Surrogate-model predictions

Compound	Space group	System	Theory	Result
cubic GaAs	-	Cu substituting for Ga and Hf occupying one Ga site on neighbouring sites	ML-estimated HSE06	binding energy with the Fermi level at the valence band's top 0.2 eV
α-Al2O3	R-3c	F substituting for O in the first coordination shell of substitutional Se on the O site	surrogate HSE06	binding energy (positive if they attract) (F_O(+1) + Se_O(+1) → F_O–Se_O(+2)) -0.1 eV
silicon	-	1NN complex of interstitial Cr with an interstitial Cr atom	ML-estimated HSE06	binding energy, neutral complex from neutral partners 0.98 eV
wurtzite GaN	P63mc	Hf_Ga-Zn_Ga pair	ML-predicted HSE06	energy lowering upon pairing, Hf_Ga(+1) + Zn_Ga(-1) → Hf_Ga–Zn_Ga(0) 0.57 eV
β-Ga2O3	-	one Ga atom in an interstitial position and the Li_i defect on neighbouring sites	ML-predicted HSE06	energy lowering upon pairing, Ga_i(+3) + Li_i(+1) → Ga_i–Li_i(+4) -0.84 eV
4H-SiC	-	Hf on C's site next to Se on Si's site	ML-estimated HSE06	binding energy associated with Hf_C(0) + Se_Si(0) → Hf_C–Se_Si(0) 1.32 eV
HfO2	Pca21	single Fe atom replacing Hf as a nearest neighbour of a single Mg atom replacing Hf	ML-predicted HSE06	charge-conserving binding energy for Fe_Hf(+1) + Mg_Hf(0) → Fe_Hf–Mg_Hf(+1) 0.64 eV
α-quartz SiO2	-	Zn on the Si sublattice and Ga at a site normally held by O side by side	ML-predicted HSE06	association energy for Ga_O(+1) + Zn_Si(-2) → Ga_O–Zn_Si(-1) 3.59 eV